Surrogate-model predictions for known or invented materials (not simulated directly).

ML-r2SCAN with HSE06 band edges predicts that the V_C defect in SnC (P6_3mc) (at the allowed chemical potentials that minimize its formation energy) (remark: further charges may be stable) has a formation energy with Fermi level in mid gap of 1.80 eV.

ML-r2SCAN with HSE06 band edges gives the Ca_i defect in MgCa7O8 (P2/c) (at the allowed chemical potentials that minimize its formation energy) (remark: further charges may be stable) a formation energy with Fermi level in mid gap of 3.11 eV.

ML-r2SCAN with HSE06 band edges predicts that Gd on Hf's site in HfSiO4 (I41/amd) (in the growth that favours it most) (remark: further charges may be stable) has a formation energy with Fermi level in mid gap of -0.72 eV.

ML-r2SCAN with HSE06 band edges predicts that the F_O defect in Na2TiO3 (Cmcm) (at the allowed chemical potentials that minimize its formation energy) (remark: further charges may be stable) has a formation energy with Fermi level in mid gap of -0.52 eV.

ML-r2SCAN+rVV10 with HSE06 band edges gives the Cu_Zn defect in SbCuZnSnO4 (I-4) (at the allowed chemical potentials that minimize its formation energy) (remark: further charges may be stable) a formation energy with Fermi level in mid gap of 0.36 eV.

an ML model of the study of a defect (r2SCAN+rVV10, against HSE06's band edges, with one trapped carrier's self-interaction removed) predicts that the Sb_Sn defect in K2SnSe2 (P2_1/c) (remark: further charges may be stable) has a defect's formation energy in mid-gap, under the growth that favours it of 0.58 eV.

ML-r2SCAN+rVV10 with HSE06 band edges gives the Eu_La defect in LaBi3Se6 (P2_1/m) (at the allowed chemical potentials that minimize its formation energy) (remark: further charges may be stable) a formation energy with Fermi level in mid gap of 0.10 eV.

an ML model of the study of a defect (r2SCAN, against HSE06's band edges) gives the H_i defect in ordered Sr0.75Ca0.25O (Pm-3m) (remark: further charges may be stable) a defect's formation energy in mid-gap, under the growth that favours it of 1.10 eV.

ML-r2SCAN with HSE06 band edges predicts that the Te_i defect in ordered GaTe0.5S0.5 (Pnnm) (at the allowed chemical potentials that minimize its formation energy) (remark: further charges may be stable) has a formation energy with Fermi level in mid gap of 2.10 eV.

ML-r2SCAN with HSE06 band edges predicts that the Cl_O defect in Ca3SnO (Pm-3m) (at the allowed chemical potentials that minimize its formation energy) (remark: further charges may be stable) has a formation energy with Fermi level in mid gap of 1.44 eV.

ML-r2SCAN+rVV10 with HSE06 band edges predicts that Se vacancy in Cu2Se (P41212) (in the growth that favours it most) (remark: further charges may be stable) has a formation energy with Fermi level in mid gap of 1.75 eV.

an ML model of the study of a defect (r2SCAN, against HSE06's band edges) predicts that the Ni_i defect in K3Cu3Th2S7 (Cmcm) (remark: further charges may be stable) has a defect's formation energy in mid-gap, under the growth that favours it of 1.22 eV.